Machine-learning estimates, not calculations

When the Hᵢ-Hf_Ga associate in wurtzite gallium nitride in P6₃mc, hexagonal is calculated with ML-estimated HSE06 hybrid DFT (remark: shallow levels aren't counted), the E_CBM - E(+2/0) is 1.1 eV.

When vacancy-mediated Sc diffusion on the Be sublattice in wurtzite beryllium oxide (charge state -1) is calculated with ML-HSE06 hybrid DFT, the migration barrier is 2.31 eV.

We ran ML-HSE06 hybrid DFT on the Hᵢ-Sn_Al associate in alpha-alumina in R-3c, rhombohedral and found that its binding energy Eb ((Sn_Al–Hᵢ)⁻² formed from Sn_Al⁻¹ + Hᵢ⁻¹, positive if bound) is 0.3 eV.

We ran ML-predicted HSE06 hybrid DFT on the Y_Zn-W_In associate in monoclinic IGZO (InGaZnO₄) in P2/m, monoclinic (modeled as an ordered alloy) (remark: shallow levels aren't counted) and found that its E_CBM - E(+3/+2) is 0.66 eV.

When interstitial Co (Coᵢ) diffusion in hexagonal lanthanum oxide (charge state +3) is calculated with ML-predicted r2SCAN meta-GGA, the migration barrier is 1.48 eV.

When In on Si's site next to interstitial Mn in diamond cubic Si in Fd-3m is calculated with ML-estimated HSE06 hybrid DFT, the binding energy Eb ((In_Si–Mnᵢ)⁰ formed from In_Si⁻¹ + Mnᵢ⁺¹, positive if bound) is 0.71 eV.

We ran ML-predicted HSE06 hybrid DFT on C on N's site next to La on Al's site in wurtzite AlN in P63mc and found that its binding energy Eb ((C_N–La_Al)⁰ formed from C_N⁰ + La_Al⁰, positive if bound) is 0.79 eV.

When Cl on C's site next to Mo on C's site in C in Fd-3m is calculated with ML-predicted HSE06 hybrid DFT, the binding energy Eb (neutral defects, positive if bound) is 3.91 eV.

When Mg on Ge's site next to interstitial Na in rutile GeO2 in P42/mnm is calculated with ML-predicted HSE06 hybrid DFT, the binding energy Eb ((Mg_Ge–Naᵢ)⁻¹ formed from Mg_Ge⁻² + Naᵢ⁺¹, positive if bound) is 1.15 eV.

We ran ML-predicted HSE06 hybrid DFT on F on C's site next to Fe on C's site in 4H-SiC in P63mc (remark: shallow levels aren't counted) and found that its E(+2/+1) - E_VBM is 1.15 eV.

We ran ML-predicted r2SCAN meta-GGA on interstitial vanadium diffusion in ordered zinc-blende SiGe (charge state 0) and found that its migration barrier is 1.32 eV.

When a defect pair of a substitutional vanadium atom and a substitutional As atom in α-germanium is calculated with estimated HSE06 hybrid DFT, the binding energy Eb (EF at midgap, positive if bound) is 0.68 eV.

When interstitial Pt (Ptᵢ) diffusion in hexagonal boron nitride (charge state +1) is calculated with ML-r2SCAN meta-GGA, the migration barrier is 0.4 eV.

When the Naᵢ-C_O associate in ferroelectric orthorhombic hafnium oxide is calculated with ML-HSE06 hybrid DFT (remark: shallow levels aren't counted), the E(+7/+5) - E_VBM is 2.14 eV.

When the Zn_Si-P_Si associate in low quartz (silica) is calculated with estimated HSE06 hybrid DFT (remark: shallow levels aren't counted), the E(-1/-3) - E_VBM is 7.52 eV.

When La on Mg's site next to interstitial Na in MgO in Fm-3m is calculated with ML-HSE06 hybrid DFT, the binding energy Eb ((La_Mg–Naᵢ)⁺² formed from La_Mg⁺¹ + Naᵢ⁺¹, positive if bound) is -0.42 eV.

We ran ML-estimated r2SCAN meta-GGA on interstitial Ge (Geᵢ) diffusion in zinc-blende boron arsenide (charge state +2) and found that its migration barrier is 1.9 eV.

When interstitial W (Wᵢ) diffusion in zinc-blende indium phosphide (charge state +6) is calculated with ML-predicted r2SCAN meta-GGA, the migration barrier is 2.72 eV.

When the Ta_Zn-Sn_Zn associate in wurtzite zinc oxide is calculated with estimated HSE06 hybrid DFT, the binding energy Eb (EF at the CBM, positive if bound) is 0.22 eV.

We ran estimated HSE06 hybrid DFT on Sn on Si's site next to interstitial H in β-Si3N4 in P63/m (remark: shallow levels aren't counted) and found that its E_CBM - E(-1/-3) is 0.64 eV.

When the Feᵢ-Mg_Zr associate in monoclinic zirconia is calculated with estimated HSE06 hybrid DFT, the binding energy Eb (Fermi level at the host's own trapped hole's level, positive if bound) is 0.24 eV.

We ran ML-predicted HSE06 hybrid DFT on the Sn_Ga-La_Ga associate in zinc-blende gallium arsenide in F-43m, cubic and found that its binding energy Eb ((La_Ga–Sn_Ga)⁺¹ formed from La_Ga⁰ + Sn_Ga⁺¹, positive if bound) is -0.01 eV.

We ran ML-estimated HSE06 hybrid DFT on interstitial Ni (Niᵢ) diffusion in bixbyite indium oxide (charge state +4) and found that its migration barrier is 1.44 eV.

We ran ML-predicted HSE06 hybrid DFT on the Cuᵢ-Ge_Sc associate in cubic scandium oxide in Ia-3, cubic and found that its binding energy Eb (neutral defects, positive if bound) is 2.86 eV.